Task: estimate the ML-r²SCAN+rVV10 with HSE06 band edges result for Rh(001) on LiF(110) (rock salt structure).
Answer: n-type SBH 6.23 eV

Q: What does ML-r²SCAN+rVV10 give for the CdSeO3(H2O) bilayer (remark: this method failed a lab check)?
A: The ideal work of separation is 0.256 J/m².